Estimates for ideal, clean interfaces

formula	functional	work per unit area to separate the interface into two free surfaces [J/m^2]
PdHg(101) [P4/mmm]/TaSi2(10-11) [P6422] stack	ML-estimated r²SCAN+rVV10	2.52